| Formula | Space group | Case | Method | Remark | Result |
|---|---|---|---|---|---|
| Na3ScPu2Se6 | No. 12 | (110) face | ML-r2SCAN | - | ionization energy 4.10 eV |
| NaCuO2 | No. 227 | - | ML-r2SCAN+U | - | shear modulus 79 GPa |
| TlAlF4 | No. 9 | (111) face | ML-r2SCAN | - | surface energy 0.50 J/m2 |
| Ta2VMn3 | No. 194 | - | ML-r2SCAN | - | phonon-limited resistivity at 300 K 75 μΩ cm |
| Sn7GeO16 | C2 | Sn vacancy, in the growth that favours it most | ML-r2SCAN with HSE06 band edges | further charges may be stable | formation energy with Fermi level in mid gap 7.93 eV |
| Rb3Hg2PtI2Br9 | No. 1 | (1-10) face | ML-r2SCAN+rVV10 | - | surface energy 0.19 J/m2 |
| HfScNiAu | P-31m | - | ML-r2SCAN | - | plasma frequency 3.55 eV |
| Hg2ScTaS6 | Fm-3m | - | ML-r2SCAN+rVV10 | - | estimated band gap 0.48 eV |
| BaPt | P63/mmc | - | ML-r2SCAN | - | plasma energy in r2SCAN 2.29 eV |
| TiPt | No. 221 | (110) face | ML-r2SCAN | - | work function 4.02 eV |
| glassy Si–As–Sb–Te–Se (14 at.% Si, 26 at.% As, 11 at.% Sb, 42 at.% Te and 7 at.% Se) | - | - | ML-HSE06 | a learned potential made the glass | estimated gap without tail states 1.59 eV |
| film of cubic InSb(110) on hexagonal WSe2(0001) | - | - | ML-r2SCAN+rVV10 with HSE06 band edges | - | valence offset (film less substrate) 0.50 eV |
| PbFCl-type BaHCl(101) covered by orthorhombic CsS(101) | - | - | ML-r2SCAN+rVV10 | this method failed a lab check | work of separation 0.36 J/m² |
| GaTe monolayer in contact with Zr(0001) | - | - | ML-r2SCAN+rVV10 with HSE06 band edges | this method failed a lab check | electron barrier 0.78 eV |
| rhombohedral Sb(0001) covered by rhombohedral B13C2(01-12) | - | - | ML-r2SCAN+rVV10 | this method failed a lab check | work of separation 1.60 J/m² |
| MnSnTe3 | No. 12 | - | ML-r2SCAN+rVV10 | - | estimated band gap 0.00 eV |
| BaSb2O6 | No. 162 | temperature: 300 | ML-r2SCAN | - | mean lattice thermal conductivity with one isotope of each element at 300 K by the Boltzmann equation in r2SCAN 8.3 W/(m K) |
| Cd4BeSe5 | I-4 | In on Cd's site | ML-DD-RSH-CAM | further charges may be stable | transition level above valence band (+1/0) 2.43 eV |
| Cmmm BiTi8O7(010) on Pca21 HfO2(210) | - | - | ML-r2SCAN+rVV10 | this method failed a lab check | work of separation 1.63 J/m² |
| ZrGeO3 | No. 148 | - | ML-r2SCAN+U | - | bulk modulus 30.3 GPa |
| BaCuInS3 | No. 8 | - | ML-r2SCAN+rVV10 | - | hole mass 1.14 m_e |
| amorphous Mg55Y23Ni22 oxide | - | - | ML-r2SCAN | a learned potential made the glass | static dielectric constant 13.5 |
| Mn3Fe3Ga2 | R3m | (11-20) surface | ML-r2SCAN | - | adsorption energy of F by r2SCAN -1.39 eV |
| ordered LaTe0.25S0.75 | No. 194 | V_{S}[0] center, S-rich | ML-r2SCAN | - | defect formation energy 5.15 eV |